Q: What does ML-DFT-r2SCAN give for S and Mg on each other's sites in MgZn5Be4S10 (Cm) (charge: 0)?
A: The formation energy of a close antisite pair is 5.71 eV.

Q: What does ML-DFT-r2SCAN give for Bi/Al site exchange in BiAlO3 (Pcca) (charge: 0)?
A: The formation energy of a close antisite pair is 2.25 eV.

Task: estimate the ML-DFT-r2SCAN result for Pd/Sn site exchange in PdSn3 (Cmce) (charge: 0).
Answer: formation energy of a close antisite pair 1.55 eV

Q: What does ML-DFT-r2SCAN give for Fe/Ag site exchange in In11Fe4Ag11 (P-3m1) (charge: 0)?
A: The formation energy of a close antisite pair is 0.16 eV.

Q: What does ML-r²SCAN+rVV10 give for Mn/Sb site exchange in manganese antimony telluride (MnSb2Te4) (R-3m) (charge: 0)?
A: The formation energy of a close antisite pair is 0.35 eV.

Task: estimate the ML-DFT-r2SCAN result for Y and Sr on each other's sites in Sr2YPtO6 (P21/c) (charge: 0).
Answer: formation energy of a close antisite pair 1.16 eV

Task: estimate the ML-r²SCAN+rVV10 result for Ga/Te site exchange in gallium telluride (GaTe) (Fm-3m) (charge: 0).
Answer: formation energy of a close antisite pair 1.17 eV

Q: What does ML-DFT-r2SCAN give for Ge/Sc site exchange in ScGe2O6 (P2_1/c) (charge: 0)?
A: The formation energy of a close antisite pair is 1.40 eV.

Q: What does ML-DFT-r2SCAN give for Pt and La on each other's sites in La3PtBi (Pnma) (charge: 0)?
A: The formation energy of a close antisite pair is 3.67 eV.

Q: What does ML-r²SCAN+rVV10 give for As/Ga site exchange in Fe3GaAs2 (R-3m) (charge: 0)?
A: The formation energy of a close antisite pair is 0.86 eV.

Q: What does ML-DFT-r2SCAN give for Ca/W site exchange in scheelite calcium tungstate (charge: 0)?
A: The formation energy of a close antisite pair is 5.71 eV.

Q: What does ML-DFT-r2SCAN give for Ba/Pb site exchange in BaRhPb (C2/m) (charge: 0)?
A: The formation energy of a close antisite pair is 1.67 eV.

Task: estimate the ML-DFT-r2SCAN result for Ru/Ge site exchange in Ru4Ge (I4/m) (charge: 0).
Answer: formation energy of a close antisite pair 0.14 eV

Q: What does ML-r²SCAN+rVV10 give for Tl/B site exchange in TlBSe4 (C2/c) (charge: 0)?
A: The formation energy of a close antisite pair is 2.07 eV.

Task: estimate the ML-DFT-r2SCAN result for Ca and Ga on each other's sites in CaGa4O7 (P63/m) (charge: 0).
Answer: formation energy of a close antisite pair 3.01 eV

Q: What does ML-DFT-r2SCAN give for Mn/Ta site exchange in TaMnRu (P-62m) (charge: 0)?
A: The formation energy of a close antisite pair is 0.66 eV.